Properties predicted by machine learning for real and hypothetical materials

According to ML-r²SCAN, the Nb₄N₅–β-Ga₂O₃(2̄01) interface has a specific interfacial energy of 0.08 J m-2. At the ML-r2SCAN with HSE06 band edges level, interstitial Hf in Ag3InHfO5 [Cm] (in the growth that favours it most) (remark: further charges may be stable) shows a midgap formation energy of 5.40 eV. At the ML-HSE06 level, Pb₃Mo₂Mg₂O₁₂ [#9] shows a heat of formation of -1.73 eV/atom. At the ML-r²SCAN level, TiSi₂ (101̄0) [#162] shows a surface energy σ of 1.87 J m-2.